{"formula": "tetragonal MgSc4NiGe2Pt14", "sg": "P4/m, tetragonal", "xc": "ML-r²SCAN", "predicted VBM–CBM gap [eV]": 0.00}
{"formula": "CdS–Mg0.5Zn0.5Se heterointerface on InP(001)", "xc": "ML-HSE06+SOC", "remark": "this method failed a lab check", "conduction band discontinuity ΔEc (positive if higher in Zn0.5Mg0.5Se) [eV]": 0.90}